Predictions of a model fitted to DFT for materials that may not exist (not simulated directly):

Crystal; Space group; Method; Remark; Result
monolayer h-BN on TiN(100); -; ML-r2SCAN+rVV10 with HSE06 band edges; this method failed a lab check; n-SBH 1.30 eV
FeP2; C2/c, #15; ML-r2SCAN; -; ε_∞ (r2SCAN) 20.3
junction between Mg0.9375Hg0.0625Te and Al0.625In0.375Sb (substrate: InSb(110)); -; ML-HSE06 + spin-orbit coupling; this method failed a lab check; VBM of Hg0.0625Mg0.9375Te relative to In0.375Al0.625Sb -1.29 eV
Sr2MnAgC; P4/mmm, #123; ML-r2SCAN; -; G 31.9 GPa